A fitted model's guesses

Ni3N2 (No. 12) / ML-r2SCAN / width of the energy range where the principal components of Re ε differ in sign 0.000 eV
SrAl5Zn2Au (No. 47) / ML-r2SCAN / width of the energy range where the principal components of Re ε differ in sign 0.000 eV
BaC4Sn8 (No. 139) / ML-r2SCAN / width of the energy range where the principal components of Re ε differ in sign 0.000 eV
MoTiGaC (No. 186) / ML-r2SCAN / width of the energy range where the principal components of Re ε differ in sign 0.000 eV
Ca2Co5Ti2Sb (No. 127) / ML-r2SCAN / width of the energy range where the principal components of Re ε differ in sign 0.000 eV
YPd2Bi (No. 59) / ML-r2SCAN / width of the energy range where the principal components of Re ε differ in sign 0.000 eV
Nb2Pd2In (P4/mbm) / ML-r2SCAN / width of the energy range where the principal components of Re ε differ in sign 0.000 eV
SrAuGe (No. 194) / ML-r2SCAN / width of the energy range where the principal components of Re ε differ in sign 0.389 eV